Estimates, from a fitted model

# ML-estimated dielectric constant; ML-estimated atomic volume [Å³]; ML-estimated thermal conductivity [W m⁻¹ K⁻¹]; ML-estimated formation enthalpy [eV per atom]
Zn₀.₉₆Cu₀.₀₄O 9.0 11.92 19.4 -1.77
Sr₂TbTa₀.₈Bi₀.₂Y₀.₀₁₈O₆.₀₃₆ 25.7 14.38 1.94 -3.33
SrCaPdO3 12.2 14.17 3.43 -2.39
BaGd₂Te₂S₂O₁₄ 11.7 14.40 1.47 -2.33
MgTi2P1.9V0.1O10 10.6 11.56 3.17 -2.95
Ba2Nd0.56Gd0.44TaO6 36.5 15.65 1.93 -3.44
Rb2Mg3Zr3C4N12 11.8 14.81 3.78 -0.96
TaS₂F [Pm3̄m] 36.5 20.3 4.05 -1.70